Approximate values from a learned model for known or invented materials:

An indium-on-zinc antisite in InZnSiAs3 (#8) was studied in ML-HSE06 (remark: further charges may be stable), where its transition level above valence band (+1/0) equals 0.86 eV.
Within ML-r²SCAN with HSE06 band edges, Ti on Ga's site in InGaP2 (I-42d) (remark: further charges may be stable) is found to have a transition level above valence band (+1/0) of 0.80 eV.
N vacancy in BaMg2Ga2N4 (P4/m) was studied in ML-HSE06 (remark: further charges may be stable), where its transition level above valence band (+1/0) equals 2.73 eV.
Within ML-r²SCAN with HSE06 band edges, magnesium at the copper position in GaZnCuSe3 (#8) (remark: further charges may be stable) is found to have a transition level above valence band (+1/0) of 1.17 eV.